ZnGe2 [No. 164]
functional: ML-r2SCAN meta-GGA
bulk modulus B: 64 GPa

Fm-3m NaF(100) on F-43m GaP(100), fit 2
functional: ML-r²SCAN+rVV10
remark: this method failed a lab check
work of separation: 0.44 J m⁻²

Ba5CdO6 [C2/m]
functional: ML-r²SCAN+rVV10
rigidity modulus: 33.3 GPa

TbTi4Fe8 [Fmm2]
functional: ML-r2SCAN meta-GGA
remark: 4f levels left out
estimated electronic band gap: 0.00 eV

Zn2SnO4 [No. 160]
functional: ML-r2SCAN meta-GGA
remark: without LO-TO splitting
ω_max(Γ): 684 cm^-1

Li3BS3 [No. 62], N-for-S substitution (N_S)
functional: ML-r²SCAN with HSE06 band edges
remark: further charges may be stable
(1-/0) defect level above the top of the valence band: 1.70 eV

Si0.75Ge0.25/Si0.5Ge0.40625Sn0.09375 on Ge(001)
functional: ML-HSE06 with spin–orbit coupling
remark: this method failed a lab check
valence band offset of Si0.75Ge0.25 with respect to Si0.5Ge0.40625Sn0.09375: -0.15 eV

NaTa3Tl2GeS9 [No. 162]
functional: ML-HSE06 hybrid DFT
estimated electronic band gap: 0.43 eV

YNi2Zr2 [No. 139]
functional: ML-r²SCAN+rVV10
estimated electronic band gap: 0.00 eV

Li3Y3TiS8 [R-3m]
functional: ML-r2SCAN meta-GGA
electronic dielectric permittivity εel (r2SCAN meta-GGA): 6.17

MnFe2Zn3 [No. 123], (103)-oriented surface
functional: ML-r2SCAN meta-GGA
r²SCAN ΔE_ads(O): -1.00 eV

Be15Zn3Co2S20 [R3m]
functional: ML-r²SCAN+rVV10
electron effective mass m*: 4.5 m0